Estimates from a network trained on simulations for real and hypothetical materials (not simulated directly).

1. C20H16Bi4O16Pr2 [P-1, triclinic]: ML-r2SCAN+rVV10 electron band mass 3.9 m_e
2. C16H16N2O3Cr [P-1]: ML-r2SCAN+rVV10 electron band mass 10.3 m_e
3. C3H9Cl4SrBi [C2/c, monoclinic]: ML-r2SCAN+rVV10 electron band mass 1.71 m_e
4. C8H8O3S [P21/c, monoclinic]: ML-r2SCAN+rVV10 electron band mass 5.1 m_e
5. SrLaCrO4 [Amm2, orthorhombic]: ML-r2SCAN+U electron band mass 0.76 m_e
6. KY(SeO4)2 [I-4, tetragonal]: ML-r2SCAN electron band mass 0.61 m_e
7. LiAl2AgS4 [P21/c, monoclinic]: ML-r2SCAN electron band mass 0.34 m_e
8. RbBa4Sb3O [I4/mcm, tetragonal]: ML-r2SCAN electron band mass 1.17 m_e
9. Sb18H24I2 [P-1]: ML-r2SCAN+rVV10 electron band mass 0.68 m_e
10. Fr2RbSF [Pca21]: ML-r2SCAN+rVV10 electron band mass 0.33 m_e
11. HfZn9Hg4Se12S2 [P213, cubic]: ML-r2SCAN+rVV10 electron band mass 0.143 m_e
12. PoO2 [Fm-3m, cubic]: ML-r2SCAN electron band mass 0.31 m_e
13. Al7Ga3Bi6Se24 [C2/c, monoclinic]: ML-r2SCAN+rVV10 electron band mass 0.85 m_e
14. Rb2BeTiSe4 [Fddd, orthorhombic]: ML-r2SCAN+rVV10 electron band mass 2.10 m_e
15. distorted perovskite CaHfS3: ML-r2SCAN electron band mass 0.67 m_e
16. BaGa2I8 [C2/m, monoclinic]: ML-r2SCAN+rVV10 electron band mass 0.69 m_e
17. RbGeIBr2 [P4/mmm, tetragonal]: ML-r2SCAN+rVV10 electron band mass 0.156 m_e
18. YMg3AsP2 [P1, triclinic]: ML-r2SCAN+rVV10 electron band mass 0.46 m_e
19. RbK2Cu3P2 [R-3m, rhombohedral]: ML-r2SCAN electron band mass 0.37 m_e
20. K3Rb5Mg4Ag2H18 [P-3m1, trigonal]: ML-r2SCAN electron band mass 0.55 m_e
21. HgAsP [R3m, rhombohedral]: ML-r2SCAN+rVV10 electron band mass 0.203 m_e
22. P17H14O6S [P-1, triclinic]: ML-r2SCAN+rVV10 electron band mass 4.0 m_e
23. CaAg2TiS4 [I222, orthorhombic]: ML-r2SCAN electron band mass 1.33 m_e
24. CaMg2N2 [P-3m1, trigonal]: ML-r2SCAN+rVV10 electron band mass 0.32 m_e